| formula | space group | theory | energy of zero-point lattice vibrations [meV per atom] |
|---|---|---|---|
| Zr9Al2In6Ag8Mo3Se4 | C2 | ML-r2SCAN | 27.9 |